Estimated by a model fitted to DFT

copper(100) [Fm3̄m]/SmSF(001) [P4/nmm] by ML-estimated r²SCAN+rVV10 (remark: this method failed a lab check: work of separation) => interface separation energy 1.3 J/m^2